A fitted model's guesses for real and hypothetical materials (not calculations).

| Crystal | Symmetry | Case | Theory | Remark | Result |
|---|---|---|---|---|---|
| BaIr on amorphous Al2O3 with 2 O/nm² between them | - | - | ML-r²SCAN | a learned potential made the glass | unrelaxed W_sep 1.91 J/m2 |
| indium(101) (I4/mmm)/hafnium triselenide (001) (P21/m) | - | - | ML-r²SCAN+rVV10 | this method failed a lab check | ideal work of separation 0.57 J/m2 |
| tantalum niobium gallium carbide (Ta2Nb4Ga3C3) | C2/c, no. 15 | (0 1 0) surface plane | ML-r²SCAN | - | surface energy σ 2.24 J/m2 |
| film of crystalline TaNbN2 on a-SiO2 | - | - | ML-r²SCAN | a learned potential made the glass; this method failed a lab check | effective gate work function φm,eff 4.74 eV |
| cesium rubidium iodide (Cs4RbI5) | Immm, no. 71 | - | ML-r²SCAN+rVV10 | - | me* 0.37 m_0 |
| aluminum arsenide (110) (F-43m)/Mg2NF(101) (I41/amd), lattice match 2 | - | - | ML-r²SCAN+rVV10 | this method failed a lab check | ideal work of separation 0.80 J/m2 |
| P63/mmc Zr(0001) on C2/c Ta2O5(100) | - | - | ML-r²SCAN+rVV10 | this method failed a lab check | ideal work of separation 3.02 J/m2 |
| Ba2LaGaV2O9 | P3m1 | (01-12) surface | ML-r²SCAN | - | surface energy σ 0.92 J/m2 |